Predictions of a model fitted to DFT (not first-principles results).

ML-r2SCAN+D4 run on Bi4N2Te3 (space group No. 164) finished: modulus of rigidity = 21.0 GPa
ML-r2SCAN+rVV10 run on amorphous TaTiOx (Ta:Ti = 54:46) (remark: a learned potential made the glass) finished: density ρ = 6.19 g/cm³
ML-r²SCAN run on GdAu3O6(110) surface (space group No. 12), from the bulk band edges finished: valence band maximum below the vacuum level = 6.49 eV
ML-r2SCAN with HSE06 band edges run on Ba2CaWO6 (space group No. 87), H interstitial (remark: further charges may be stable) finished: (+/0) level relative to the valence band maximum = 3.78 eV
ML-r²SCAN run on ZnTe(001) covered by La2Sb finished: interface energy E_int = -1.42 J m⁻²
ML-r²SCAN run on IrGe2 (space group No. 187) finished: compression modulus = 163 GPa
ML-r²SCAN run on Ba2YTiO6 (space group No. 225) finished: formation energy from the elements = -3.23 eV per atom
ML-r²SCAN run on Zn3InGa4Cu16 (space group P1) finished: Drude plasma frequency = 6.14 eV
an ML model of a learned potential run on amorphous SiYScOx (Si:Y:Sc = 68:20:12) finished: density ρ = 2.96 g/cm³
an ML model of a dielectric-dependent hybrid+SOC run on BiAlO3/La0.5Bi0.5Al0.25Sc0.75O3 heterostructure, coherently strained to (001)-oriented NdGaO3 (remark: this method failed a lab check) finished: valence-band offset (BiAlO3 minus La0.5Bi0.5Al0.25Sc0.75O3) = -0.19 eV
ML-r²SCAN run on In4Sn2O (space group No. 11) finished: compression modulus = 36.5 GPa
ML-r²SCAN run on PtZrO4 (space group No. 65) finished: r2SCAN high-frequency relative permittivity = 6.70
ML-r2SCAN with HSE06's shift run on amorphous SiMgTiOx (Si:Mg:Ti = 49:41:10) (remark: a learned potential made the glass; this method failed a lab check) finished: estimated E_Tauc = 4.48 eV
ML-r2SCAN+rVV10 with HSE06 band edges run on NiS(11-20) contact on cubic CdS(111)A (remark: this method failed a lab check) finished: n-type barrier height = 0.89 eV
ML-HSE run on Cu16Zn8Sn7RuSe24S8 (space group P1) finished: estimated band-gap energy = 0.85 eV
ML-r²SCAN run on Al2O3–Pd3Tc interface (remark: a learned potential made the glass; this method failed a lab check) finished: metal gate effective work function = 4.80 eV
ML-r2SCAN+rVV10 with HSE06 band edges run on monolayer WSSe (S side down) on Mo(100) (remark: this method failed a lab check) finished: n-type barrier height = 0.61 eV
ML-r²SCAN run on amorphous aluminum scandium lanthanum oxide (Al0.46Sc0.42La0.12O1.5) (remark: a learned potential made the glass) finished: formation energy = -3.41 eV per atom
ML-r²SCAN run on Mg2Ag3In (space group No. 164) finished: modulus of rigidity = 29.1 GPa
ML-DD-RSH-CAM with spin-orbit coupling run on TlGeTaS5 (space group P212121) finished: estimated band-gap energy = 2.36 eV
ML-HSE run on Li2CdCl4 (space group No. 74) finished: estimated band-gap energy = 5.18 eV
ML-r²SCAN run on Sc (space group No. 229), dilute Al impurity finished: solution energy E_sol (elemental solute reference) = -0.95 eV
ML-BEEF-vdW, on RPBE's structures run on SmPdBi(210) surface (space group No. 62) finished: H adsorption energy (BEEF-vdW) = -0.17 eV
ML-HSE run on Na2USiO6(110) surface (space group No. 142), from the bulk band edges finished: valence band maximum below the vacuum level = 7.15 eV
ML-r²SCAN run on PbSiC2 (space group No. 156) (remark: without LO-TO splitting) finished: highest Γ-point phonon frequency = 877 cm^-1
ML-HSE run on La2O3(11-1) surface (space group No. 14), from the bulk band edges finished: valence band maximum below the vacuum level = 5.80 eV
ML-r²SCAN run on amorphous Si45Y44Sc11 oxynitride with 30% N (remark: a learned potential made the glass) finished: estimated E_gap (incl. tail states) = 3.42 eV
ML-r2SCAN+rVV10 with HSE06 band edges run on 1L-PdS2 contacted by Pt3Sn(111) (remark: this method failed a lab check) finished: n-type barrier height = 0.66 eV
ML-r2SCAN+rVV10 run on TiSb2(112) grown on As2O5(101) (remark: this method failed a lab check) finished: work of separation W_sep = 2.17 J m⁻²
ML-HSEsol run on In2AlBiN3H3 (space group No. 36) finished: ε(0) = 12.3
ML-r²SCAN run on Rh host with B solute at T = 750 K finished: segregation free energy at grain boundaries (ΔF_seg) = -1.15 eV
ML-r²SCAN run on BaNi3SnP8 (space group No. 8) finished: formation energy from the elements = -0.47 eV per atom